Estimates, from a fitted model

Columns: ML-estimated energy gap [eV]; ML-estimated heat of formation [eV per atom]; ML-estimated linear thermal expansion coefficient [×10⁻⁶ K⁻¹]; ML-estimated polycrystalline bulk modulus [GPa]
Li2C3H3N3O4 = 5.1 -0.96 29 24
CaNbO3 (C2/c, #15) = 1.0 -3.08 10 170
SnH5CI2.79Br0.21N2 (Amm2, #38) = 1.5 -0.29 27 10
Mo0.8O4PbW0.2 = 3.4 -1.82 16 61
Li0.18Na0.82AsSe2 = 1.7 -0.61 27 22
SiP0.3Sn0.7Os = 0.57 -0.30 7.7 170
InP0.9Sb0.1 = 1.1 -0.32 4.8 66
BIO = 4.8 -1.44 23 13
Pt8S15Sn4 = 1.2 -0.53 9 90
AgBaS3Sc = 2.2 -1.79 14 60
Ba0.05Cd0.95SnO3 = 3.3 -1.78 9 170
BaLaAgTeO2 = 2.4 -2.41 13 63
LaFe0.92Ni0.08O3 = 2.1 -2.84 10 170
K0.2Rb0.8TaTeO6 = 3.5 -2.17 7.4 90
Ge0.4Si0.6C = 2.7 -0.17 2.8 220
KMo2Nb3O12 = 1.9 -2.54 7.9 110
AlCoPdS4 = 0.9 -0.78 11 80
RbCaPO4 = 7.6 -3.00 17 59
InLiS8Sm4 (F-43m, #216) = 2.4 -1.97 12 69
BaHgSe4Si = 2.7 -1.06 14 31
B6PbTe10 = 1.1 -0.01 14 26
GaGe1.8LiSe6Si0.2 = 2.5 -0.65 11 32
Br4Cs2I2Zr = 2.8 -1.78 35 12
Pna21 EuHgS2 = 1.7 -1.37 13 45